Estimates, from a fitted model

# ML-estimated energy gap [eV]; ML-estimated melting point [K]; ML-estimated θ_D [kelvins]; ML-estimated dielectric constant; ML-estimated volume per atom [Å³]
As$_{4}$Ba$_{3}$S$_{9}$ | 2.5 980 208 13.1 26.9
AlAs$_{0.81}$Sb$_{0.19}$ | 1.8 1700 365 10.7 23.8
Al$_{0.5}$Y$_{0.5}$N | 3.7 2200 549 16.2 12.99
Na$_{0.4}$K$_{0.6}$AsSe$_{2}$ (Cc) | 1.9 680 168 12.4 28.5
H$_{0.56}$O$_{1.44}$S | 4.6 290 230 4.74 14.59
CsHgGaTe3 | 1.5 880 125 11.0 37.2
Zn$_{0.8}$Ca$_{0.2}$O | 3.5 1900 398 9.4 12.74
K$_{2}$PTl | 0.80 900 174 13.9 31.8